Q: What does ML-r2SCAN+rVV10 give for monoclinic C9H7ClO4 in P2_1?
A: The electron band mass is 7.2 m₀.

Task: estimate the ML-r²SCAN result for Mn4InSbP6O22 in P21/c.
Answer: electron band mass 0.84 m₀

Task: estimate the ML-r2SCAN+U+rVV10 result for Tl2HgMnBr6 in P-1.
Answer: electron band mass 0.54 m₀

Q: What does ML-r2SCAN+U give for Ni2CoTaO6 in P1?
A: The electron band mass is 6.9 m₀.